| Formula | Space group | Method | Result |
|---|---|---|---|
| PtGa | P4/mmm, No. 123 | ML-r2SCAN, quasi-harmonic to first order | mean linear thermal expansion coefficient at 300 K from r2SCAN 14 ppm/K |
| TaGa₂₁Fe₃₅Ge₁₅ | C2/m, No. 12 | ML-r2SCAN, quasi-harmonic to first order | mean linear thermal expansion coefficient at 300 K from r2SCAN 14 ppm/K |
| MgMn₂As₂ | P-3m1, No. 164 | ML-r2SCAN, quasi-harmonic to first order | mean linear thermal expansion coefficient at 300 K from r2SCAN 15 ppm/K |
| YHf₅Mo₄C₇N₂ | R-3m, No. 166 | ML-r2SCAN, quasi-harmonic to first order | mean linear thermal expansion coefficient at 300 K from r2SCAN 6 ppm/K |
| Ta4Si | Fmmm | ML-DFT-r2SCAN | direction-averaged coefficient of linear thermal expansion (CLTE) at 300 K 6 ppm/K |
| CaY8Zn3Ge4O24 | Pmmn | ML-DFT-r2SCAN | direction-averaged coefficient of linear thermal expansion (CLTE) at 300 K 8 ppm/K |
| Pd₃Bi₂As₂ | P2₁/c, No. 14 | ML-r2SCAN, quasi-harmonic to first order | mean linear thermal expansion coefficient at 300 K from r2SCAN 13 ppm/K |
| La₄NiTi₂N₇ | Immm, No. 71 | ML-r2SCAN, quasi-harmonic to first order | mean linear thermal expansion coefficient at 300 K from r2SCAN 9 ppm/K |
| Fr₂CsAg₆F₁₈ | P4/m, No. 83 | ML-r2SCAN, quasi-harmonic to first order | mean linear thermal expansion coefficient at 300 K from r2SCAN 20 ppm/K |
| Mg₂Ir₂S₃O₃ | Cmcm, No. 63 | ML-DFT-r2SCAN | direction-averaged coefficient of linear thermal expansion (CLTE) at 300 K 8 ppm/K |
| Na₃BiZn₂O₆ | P2₁, No. 4 | ML-DFT-r2SCAN | direction-averaged coefficient of linear thermal expansion (CLTE) at 300 K 15 ppm/K |
| Li₃GaO₃ | R-3, No. 148 | ML-DFT-r2SCAN | direction-averaged coefficient of linear thermal expansion (CLTE) at 300 K 16 ppm/K |
| TaGaAs | I4/mmm, No. 139 | ML-DFT-r2SCAN | direction-averaged coefficient of linear thermal expansion (CLTE) at 300 K 9 ppm/K |
| CsNa4Ba4V4O16F | I-4 | ML-r2SCAN, quasi-harmonic to first order | mean linear thermal expansion coefficient at 300 K from r2SCAN 17 ppm/K |
| TaTc6Sn3Sb3O25 | C2/c | ML-DFT-r2SCAN | direction-averaged coefficient of linear thermal expansion (CLTE) at 300 K 5 ppm/K |
| YZr2Cu9 | R-3m | ML-r2SCAN, quasi-harmonic to first order | mean linear thermal expansion coefficient at 300 K from r2SCAN 13 ppm/K |